Estimated by a model fitted to DFT

We ran ML-HSE06 on the 1NN complex of the Cu_i defect with the O_i defect in 4H-SiC (remark: shallow levels aren't counted) and found that its +1/-1 level, VBM-referenced is 2.14 eV.
We ran surrogate HSE06 on C on Al's site next to In on Al's site in α-Al2O3 (remark: shallow levels aren't counted) and found that its CBM-referenced depth of ε(-3/-4) is 1.6 eV.
We ran ML-predicted HSE06 on a complex of a single W atom replacing Hf and interstitial Ni at nearest-neighbour separation in baddeleyite-type HfO2 (remark: shallow levels aren't counted) and found that its 0/-1 thermodynamic level (from VBM) is 4.65 eV.